triclinic SnNiNpSr₃O₉(1̄11) slab in P1̄, from the bulk band edges by ML-r²SCAN -> ionization energy 5.9 eV
CdEr₂S₄ spinel(111) slab, from the bulk band edges by ML-r2SCAN+rVV10 (remark: 4f levels left out) -> ionization energy 5.0 eV
sørensenite (Na₄Be₂SnSi₆O₁₈·2H₂O), (100) facet, from the bulk band edges by ML-r²SCAN -> ionization energy 7.1 eV
monoclinic KDyC₂O₆(111) slab in C2/c, from the bulk band edges by ML-HSE06 (remark: 4f levels left out) -> ionization energy 7.6 eV
Sn2TaO(P2O7) in P21/c, (100) surface, from the bulk band edges by ML-r2SCAN+U -> ionization energy 4.8 eV
trigonal Pa₂Th₂O₉(011̄1) slab in P3̄m1, from the bulk band edges by ML-HSE06 -> ionization energy 7.1 eV
tetragonal Be₆GeO₈(111) slab in P4̄2m, from the bulk band edges by ML-HSE06 -> ionization energy 8.3 eV
tetragonal SnHfO₄(100) slab in I4₁md, from the bulk band edges by ML-HSE06 -> ionization energy 8.7 eV
triclinic Ra₂Sc₂B₄O₁₁(011̄) slab in P1̄, from the bulk band edges by ML-HSE06 -> ionization energy 6.7 eV
orthorhombic SnLi₂BaS₄(001) slab in I222, from the bulk band edges by ML-r²SCAN -> ionization energy 5.5 eV
monoclinic AgErBaS₃(131) slab in C2/m, from the bulk band edges by ML-HSE06 (remark: 4f levels left out) -> ionization energy 4.7 eV
MgAlRhO4 in Imma, (010) surface, from the bulk band edges by ML-r²SCAN -> ionization energy 5.1 eV
monoclinic MoCo₃In₂La₃Sr₆O₂₀(223̄) slab in Cc, from the bulk band edges by ML-HSE06 -> ionization energy 5.0 eV
rhombohedral Hf₂In₂O₇(112̄0) slab in R3m, from the bulk band edges by ML-HSE06 -> ionization energy 7.2 eV
Ca2Sn in Pnma, (100) surface, from the bulk band edges by ML-r²SCAN -> ionization energy 2.4 eV
orthorhombic MgK₂GeO₄(010) slab in Pca2₁, from the bulk band edges by ML-r2SCAN+U -> ionization energy 4.4 eV
tetragonal BiCs₃Cl₆(100) slab in P4₂/m, from the bulk band edges by ML-HSE06 -> ionization energy 6.3 eV
triclinic Sr₂As₂O₇(111) slab in P1̄, from the bulk band edges by ML-r²SCAN -> ionization energy 7.2 eV
barite-type BaSeO₄(100) slab, from the bulk band edges by ML-HSE06 -> ionization energy 7.0 eV
trigonal TcKCsF₆(112̄3) slab in P3̄1c, from the bulk band edges by ML-HSE06 -> ionization energy 7.2 eV
C8H14I2N2 in Cmce, (100) surface, from the bulk band edges by ML-r2SCAN+rVV10 -> ionization energy 5.4 eV
triclinic Ge₈Si₁₅CS₄₈(1̄11) slab in P1, from the bulk band edges by ML-r²SCAN -> ionization energy 6.4 eV
monoclinic AgGeO₅As(100) slab in C2/c, from the bulk band edges by ML-HSE06 -> ionization energy 7.2 eV
Cu2WO4 in I-42d, (101) surface, from the bulk band edges by ML-r2SCAN+U -> ionization energy 5.5 eV